Machine-learning estimates for known or invented materials (not first-principles results).

[ML-r²SCAN] Sr2CaSbN (P4/mmm): αV/3 at 300 K = 13.7 10⁻⁶/K